## SrRhSn (Pnma)
ML-r²SCAN results
interband imaginary permittivity ε″ at 1 eV: 28.0

## GdTl₃ (P6₃/mmc)
ML-r²SCAN results
interband imaginary permittivity ε″ at 1 eV: 54.6

## MgZnNi₅Ge₃ (C2/m)
ML-r²SCAN results
interband imaginary permittivity ε″ at 1 eV: 23.0

## Sr₂Si₄Mg₂Ta (I4/mmm)
ML-r²SCAN results
interband imaginary permittivity ε″ at 1 eV: 14.9

## Mg₂CuIn₃ (Fmmm)
ML-r²SCAN results
interband imaginary permittivity ε″ at 1 eV: 44.5

## Nb3S2 (I4/mmm)
ML-r2SCAN+rVV10 results
interband imaginary permittivity ε″ at 1 eV: 30.7

## Y₆Zn₃Ni₂Sn₁₈Te₄Pt₄ (P4mm)
ML-r²SCAN results
interband imaginary permittivity ε″ at 1 eV: 32.2

## BaPdTiSb (P4/nmm)
ML-r2SCAN+rVV10 results
interband imaginary permittivity ε″ at 1 eV: 15.0

## CaMg₁₁Ga (C2/m)
ML-r²SCAN results
interband imaginary permittivity ε″ at 1 eV: 65

## La₂Cu₂B₄Rh₄Au₃ (P6/mmm)
ML-r²SCAN results
interband imaginary permittivity ε″ at 1 eV: 32.4

## CrCuAs (F-43m)
ML-r²SCAN results
interband imaginary permittivity ε″ at 1 eV: 12.1

## ScHf₃Fe₄ (P4/mmm)
ML-r²SCAN results
interband imaginary permittivity ε″ at 1 eV: 15.4